According to ML-r2SCAN, Sc2Sb3S in R-3m, #166 has a plasma frequency of 4.85 eV.